formula, symmetry, system, functional, remark, transition level ε(0/+1) measured from the VBM [eV]
cadmium magnesium oxide Cd₃MgO₄, Pmn2₁, Cdᵢ defect, ML-HSE06, further charges may be stable, 1.85
Li3UO4, I4/mmm, interstitial O, ML-r2SCAN with HSE06 band edges, further charges may be stable, 0.75